rhombohedral Sr2NBr(10-14)/hexagonal BaAgSb(0001) junction by ML-r2SCAN+rVV10 with HSE06 band edges → valence band offset ΔE_v (positive if lower in BaAgSb) -2.3 eV